At the ML-r2SCAN with HSE06 band edges level, a Bi antisite on the Lu site in Ba<sub>2</sub>BiLuO<sub>6</sub> (space group P2<sub>1</sub>/c) (remark: further charges may be stable) shows a charge-state transition level (+1/0) referenced to the VBM of 1.9 eV. According to ML-r2SCAN with HSE06 band edges, F incorporated on the O sublattice in SnTe<sub>3</sub>O<sub>8</sub> (space group Ia-3) (remark: further charges may be stable) has a charge-state transition level (+1/0) referenced to the VBM of 3.3 eV. According to ML-DD-RSH-CAM, Zr incorporated on the La sublattice in Sr<sub>9</sub>La<sub>6</sub>Al<sub>6</sub>Tc<sub>4</sub>O<sub>35</sub> (space group Immm) (remark: further charges may be stable) has a charge-state transition level (+1/0) referenced to the VBM of 3.4 eV. According to ML-HSE, the O self-interstitial in Sr<sub>3</sub>Pt<sub>2</sub>O<sub>6</sub> (space group C2/c) (remark: further charges may be stable) has a charge-state transition level (+1/0) referenced to the VBM of 0.3 eV. At the ML-r2SCAN+rVV10 with HSE06 band edges level, Cl on O's site in C6H5K2NaO7 (space group P-1) (remark: further charges may be stable) shows a charge-state transition level (+1/0) referenced to the VBM of 3.1 eV. According to ML-HSE, the Sb self-interstitial in Al<sub>2</sub>BiSb (space group I-42d) (remark: further charges may be stable) has a charge-state transition level (+1/0) referenced to the VBM of 0.4 eV. According to ML-DD-RSH-CAM, Co incorporated on the Mg sublattice in CuMg<sub>2</sub>InS<sub>4</sub> (space group I-42m) (remark: further charges may be stable) has a charge-state transition level (+1/0) referenced to the VBM of 1.0 eV. At the ML-HSE level, a vacancy on the Sc sublattice in Sc<sub>4</sub>Al<sub>2</sub>O<sub>9</sub> (space group P2<sub>1</sub>/c) (remark: further charges may be stable) shows a charge-state transition level (+1/0) referenced to the VBM of 1.3 eV. According to ML-DD-RSH-CAM, F incorporated on the S sublattice in HgW<sub>2</sub>Se<sub>2</sub>S<sub>2</sub> (space group R-3m) (remark: further charges may be stable) has a charge-state transition level (+1/0) referenced to the VBM of 0.6 eV. At the ML-r2SCAN with HSE06 band edges level, an interstitial H atom in Sc<sub>4</sub>SeS<sub>5</sub> (space group C2/m) (remark: further charges may be stable) shows a charge-state transition level (+1/0) referenced to the VBM of 0.9 eV. At the ML-HSE level, an interstitial Hf atom in BAs (boron arsenide) (space group F-43m) (remark: further charges may be stable) shows a charge-state transition level (+1/0) referenced to the VBM of 1.2 eV. According to ML-HSE, the Au self-interstitial in Ce<sub>3</sub>Au<sub>3</sub>Bi<sub>4</sub> (space group I-43d) (remark: further charges may be stable) has a charge-state transition level (+1/0) referenced to the VBM of 0.8 eV. According to ML-HSE, Sr on Ag's site in Ag2BeGeSe4 (space group I-4) (remark: further charges may be stable) has a charge-state transition level (+1/0) referenced to the VBM of 1.7 eV. At the ML-r2SCAN with HSE06 band edges level, the Ge self-interstitial in TiGeO<sub>4</sub> (space group P2<sub>1</sub>/c) (remark: further charges may be stable) shows a charge-state transition level (+1/0) referenced to the VBM of 3.2 eV. According to ML-HSE, an interstitial H atom in YWN<sub>3</sub> (space group C2/c) (remark: further charges may be stable) has a charge-state transition level (+1/0) referenced to the VBM of 2.7 eV. At the ML-HSE level, Mo on Ta's site in Sr4Ta2O9 (space group P63/m) (remark: further charges may be stable) shows a charge-state transition level (+1/0) referenced to the VBM of 3.5 eV. At the ML-HSE level, N incorporated on the O sublattice in Al<sub>2</sub>Ge<sub>2</sub>O<sub>7</sub> (space group Fd-3m) (remark: further charges may be stable) shows a charge-state transition level (+1/0) referenced to the VBM of 1.3 eV. According to ML-r2SCAN+rVV10 with HSE06 band edges, Cl incorporated on the S sublattice in Ag<sub>3</sub>HS<sub>2</sub> (space group R-3m) (remark: further charges may be stable) has a charge-state transition level (+1/0) referenced to the VBM of 1.7 eV. At the ML-DD-RSH-CAM level, O vacancy in BaCd3O4 (space group Cmmm) (remark: further charges may be stable) shows a charge-state transition level (+1/0) referenced to the VBM of 2.2 eV. According to ML-r2SCAN with HSE06 band edges, Zr incorporated on the Sc sublattice in Sc<sub>2</sub>Se<sub>3</sub> (scandium(III) selenide) (space group Fddd) (remark: further charges may be stable) has a charge-state transition level (+1/0) referenced to the VBM of 1.4 eV. At the ML-HSE level, an interstitial H atom in HgZn<sub>2</sub>O<sub>2</sub>Se (space group Cmc2<sub>1</sub>) (remark: further charges may be stable) shows a charge-state transition level (+1/0) referenced to the VBM of 1.1 eV. At the ML-HSE level, F incorporated on the Se sublattice in Cu<sub>2</sub>CdGeTe<sub>2</sub>Se<sub>2</sub> (space group Fmm2) (remark: further charges may be stable) shows a charge-state transition level (+1/0) referenced to the VBM of 0.6 eV. At the ML-r2SCAN with HSE06 band edges level, a vacancy on the Sc sublattice in ScPO<sub>4</sub> (scandium phosphate) (space group P-1) (remark: further charges may be stable) shows a charge-state transition level (+1/0) referenced to the VBM of 1.0 eV. At the ML-HSE level, Co incorporated on the Cu sublattice in CuGa<sub>2</sub>AsS<sub>2</sub> (space group I-4m2) (remark: further charges may be stable) shows a charge-state transition level (+1/0) referenced to the VBM of 0.9 eV. At the ML-r2SCAN with HSE06 band edges level, Pm incorporated on the Bi sublattice in Be<sub>8</sub>Ge<sub>8</sub>BiAs<sub>3</sub>P<sub>12</sub> (space group C2) (remark: further charges may be stable; 4f levels left out) shows a charge-state transition level (+1/0) referenced to the VBM of 0.0 eV. According to ML-HSE, Ho incorporated on the Ba sublattice in Cs<sub>2</sub>Ba<sub>4</sub>Si<sub>2</sub>Ag<sub>2</sub>Te<sub>9</sub> (space group P-6c2) (remark: further charges may be stable; 4f levels left out) has a charge-state transition level (+1/0) referenced to the VBM of 1.6 eV. According to ML-HSE, Ga on Mg's site in Mg2GeSe4 (space group Pnma) (remark: further charges may be stable) has a charge-state transition level (+1/0) referenced to the VBM of 1.8 eV. According to ML-r2SCAN with HSE06 band edges, a vacancy on the Sc sublattice in ScW<sub>2</sub>N<sub>5</sub> (space group P2<sub>1</sub>/c) (remark: further charges may be stable) has a charge-state transition level (+1/0) referenced to the VBM of 1.3 eV. At the ML-r2SCAN with HSE06 band edges level, the O self-interstitial in BeAl<sub>4</sub>O<sub>7</sub> (space group C2/c) (remark: further charges may be stable) shows a charge-state transition level (+1/0) referenced to the VBM of 0.9 eV. According to ML-r2SCAN with HSE06 band edges, Br incorporated on the O sublattice in Ge(SeO<sub>3</sub>)<sub>2</sub> (space group Pa-3) (remark: further charges may be stable) has a charge-state transition level (+1/0) referenced to the VBM of 2.9 eV. At the ML-HSE level, O incorporated on the As sublattice in In<sub>2</sub>AsP (space group P-4m2) (remark: further charges may be stable) shows a charge-state transition level (+1/0) referenced to the VBM of 0.9 eV. At the ML-HSE level, Si on Al's site in La3AlO6 (space group Cmc21) (remark: further charges may be stable) shows a charge-state transition level (+1/0) referenced to the VBM of 5.1 eV.